compound, functional, remark, formation energy [eV/atom]
a-Ge0.59Se0.41, ML-r²SCAN+D3, a learned potential made the glass, -0.1
a-La0.53Si0.2Sc0.15Ta0.12O1.72, ML-r²SCAN, a learned potential made the glass, -3.5
a-Ga0.07Ge0.39Te0.08Se0.46, ML-r²SCAN+D3, a learned potential made the glass, -0.2
a-Si0.81Ta0.1Al0.09O2, ML-r²SCAN, a learned potential made the glass, -2.9
"a-SiAlYOxNy (Si:Al:Y = 59:23:18, O:N = 86:14)", ML-r²SCAN, a learned potential made the glass, -2.8
amorphous Si43La37Al20 oxide, ML-r²SCAN, a learned potential made the glass, -3.3
a-As0.19Sb0.09Te0.72, ML-r²SCAN+D3, a learned potential made the glass, 0.1
"a-SiScOxNy (Si:Sc = 64:36, O:N = 82:18)", ML-r²SCAN, a learned potential made the glass, -2.8
amorphous Te oxynitride with 36% N, ML-r²SCAN, a learned potential made the glass, -1.0
amorphous Si64Ti36 oxynitride with 26% N, ML-r²SCAN, a learned potential made the glass, -2.4
a-Ga0.22Ge0.27Te0.51, ML-r²SCAN+D3, a learned potential made the glass, -0.1
a-Ge0.14Sb0.56Se0.3, ML-r²SCAN+D3, a learned potential made the glass, 0.0
"a-AlSiLaOxNy (Al:Si:La = 62:29:9, O:N = 61:39)", ML-r²SCAN, a learned potential made the glass, -2.4
a-As0.12Sb0.29Se0.59, ML-r²SCAN+D3, a learned potential made the glass, -0.1
a-Si0.61Te0.39, ML-r²SCAN+D3, a learned potential made the glass, 0.0
a-Ga0.04Si0.66Sb0.14Se0.16, ML-r²SCAN+D3, a learned potential made the glass, -0.2
a-As0.17Sb0.29Se0.22S0.32, ML-r²SCAN+D3, a learned potential made the glass, -0.1
amorphous Si87Y13 oxide, ML-r²SCAN, a learned potential made the glass, -3.0
a-As0.08Sb0.13S0.79, ML-r²SCAN+D3, a learned potential made the glass, 0.0
amorphous Sr35As32Ti24Sc9 oxide, ML-r²SCAN, a learned potential made the glass, -2.9
amorphous Si94La6 oxynitride with 18% N, ML-r²SCAN, a learned potential made the glass, -2.6
a-Al0.49Si0.28Y0.23O1.64, ML-r²SCAN, a learned potential made the glass, -3.2
a-Al0.17As0.13S0.7, ML-r²SCAN+D3, a learned potential made the glass, -0.4
amorphous La58Si38Y4 oxide, ML-r²SCAN, a learned potential made the glass, -3.5
amorphous Y54Sr32Si8Ta6 oxide, ML-r²SCAN, a learned potential made the glass, -3.4
a-Ti0.57Si0.43O2, ML-r²SCAN, a learned potential made the glass, -2.9
"a-SiTiOxNy (Si:Ti = 88:12, O:N = 81:19)", ML-r²SCAN, a learned potential made the glass, -2.5
amorphous Ta49Si27Sc24 oxide, ML-r²SCAN, a learned potential made the glass, -3.1
a-Si0.14Te0.41Se0.45, ML-r²SCAN+D3, a learned potential made the glass, -0.1
"a-SiLaYOxNy (Si:La:Y = 58:31:11, O:N = 93:7)", ML-r²SCAN, a learned potential made the glass, -3.2
"a-SiTaOxNy (Si:Ta = 90:10, O:N = 61:39)", ML-r²SCAN, a learned potential made the glass, -2.1
a-As0.58Te0.42, ML-r²SCAN+D3, a learned potential made the glass, 0.1